Surrogate-model predictions

surrogate r²SCAN+rVV10 gives a film of MoP(0001) (P-6m2) on Sb2Te(0001) (P-3m1) a work of separation of 3.02 J/m².